# Surrogate-model predictions for known or invented materials (not calculations)

ML-r2SCAN+rVV10 run on Cs2MnAl2Se7 (Pm) finished: effective mass of electrons = 2.67 mₑ
ML-DFT (r2SCAN) run on Al4Mo2Ba3(110) surface (#2) finished: surface energy per unit area = 0.57 J m⁻²
ML-DFT (r2SCAN) run on AgIr4La8(001) surface (#12) finished: surface energy per unit area = 0.60 J m⁻²
ML-DFT (r2SCAN) run on Re4AlSi5 (#65) finished: heat of formation = -0.36 eV atom⁻¹
ML-r2SCAN+U run on V2ZnSe6 (#15) finished: effective mass of electrons = 2.04 mₑ
ML-r2SCAN with HSE06 band edges run on Co in contact with GaN(10-10) (remark: this method failed a lab check) finished: n-type Schottky barrier height = 1.22 eV
ML-DFT (r2SCAN) run on YGe2(111) surface (#63) finished: E_vac − EF = 3.80 eV
ML-DFT (r2SCAN) run on Sn2RuTb6 (#189) finished: plasma frequency = 2.00 eV
ML-DFT (r2SCAN) run on H10C12BrNO (P-1) finished: effective mass of electrons = 6.0 mₑ
ML-DFT (r2SCAN) run on CaAl2 in contact with ZnO(0001) finished: interfacial energy σ = -5.20 J m⁻²
ML-r2SCAN with HSE06's shift run on amorphous HfAlYOxNy (Hf:Al:Y = 54:29:17, O:N = 35:65) (remark: a learned potential made the glass; this method failed a lab check) finished: estimated optical band gap (Tauc) = 3.26 eV
ML-r2SCAN with HSE06 band edges run on Sc2Pt in contact with InGaP2(110) (remark: this method failed a lab check) finished: n-type Schottky barrier height = 0.69 eV